Read every value below as a machine-learned estimate of what the stated method would give, not as a calculation or measurement. Some random noise has been added.

Surrogate hybrid DFT (HSE06) puts the E_b (energy released on pairing) for neutral pair from neutral constituents for the Al–Ti complex (Al_Ge–Ti_i) in Ge at 1.7 eV.
Modelling the arsenic-chlorine pair (As_Si–Clᵢ) in silicon-I with surrogate hybrid DFT (HSE06), one finds that the pairing energy for neutral defects (positive means attraction) is 0.8 eV.
Property: association energy (neutral defects, energy released on pairing); system: a niobium–zinc defect pair (Nb_Ge–Zn_i) in diamond-cubic germanium (Fd-3m, cubic); surrogate hybrid DFT (HSE06) value: 1.3 eV.
Density functional theory with surrogate DFT (r2SCAN) puts the relaxed work of separation (cost per unit area of detaching the film, with the impurity on the more favourable face) for V-terminated cubic perovskite-type SrVO₃(001) covered first with 1.1e15 atoms/cm² of chlorine and then with Ag(001) (remark: not checked against measurements) at about 0.9 J/m².
The surrogate hybrid DFT (HSE06) value of the E_b (positive if bound) for neutral pair from neutral constituents for a close nitrogen Frenkel pair (V_{N}–N_{i}) in β-trisilicon tetranitride is 9.7 eV.
